Please note that all values here are machine-learned estimates of the indicated method's results, not actual calculations or measurements. Some random noise has been added.

With exchange and correlation described by ML-HSE06, the E_b (energy cost of separating the pair) for neutral defects for Au on Ca's site next to H on F's site in CaF2 (Fm-3m) is 2.1 eV.
Method: ML-HSE06; property: binding energy Eb for neutral pair from neutral constituents (positive means attraction); structure: a vacancy of Ti next to interstitial Mo in rutile TiO2 (P42/mnm); value: 9.5 eV.
The ML-HSE06 value of the binding energy (positive if they attract) (between neutral defects) for a Bi–Sn defect pair (Bi$_{O}$–Sn$_{Ce}$) in ceria (CeO$_2$) is 3.92 eV.
For the binding energy of the complex (energy released on pairing) for neutral defects of the Cl_S–O_i complex in cubic zinc monosulfide, ML-HSE06 yields 2.8 eV.
The ML-HSE06 data give the binding energy (positive if they attract) (between neutral defects) for Ga on Ge's site next to Sb on Ge's site in rutile GeO2 (P42/mnm) as about 3.4 eV.
For a Cl atom occupying an O lattice site complexed with a P atom occupying an O lattice site in rutile germanium dioxide (P4_2/mnm, #136), the E_bind (neutral defects, positive means attraction) expected from ML-HSE06 is 1.7 eV.
Applied to C on As's site next to interstitial Cl in zinc-blende AlAs (F-43m), ML-HSE06 gives the binding energy (neutral pair from neutral constituents, positive = bound) as 0.7 eV.
Using ML-HSE06, we find that the binding energy (positive if they attract) (between neutral defects) for a vacancy of Hf next to Zn on Hf's site in HfZrO4 (Pc, an ordered alloy) is 0.2 eV.
For Na on Zn's site next to interstitial Fe in zinc-blende ZnSe (F-43m), the association energy (positive = bound) for neutral defects at the ML-HSE06 level of theory is about 2.8 eV.
Our ML-HSE06 estimate of the binding energy (positive if they attract) (between neutral defects) for Ag on N's site next to Mg on N's site in Si2N2O (Cmc21) is 1.3 eV.
At the ML-HSE06 level, the pairing energy for neutral defects (energy cost of separating the pair) for a vacancy–manganese defect pair (V(La)–Mn(La)) in A-La2O3 is 1.0 eV.
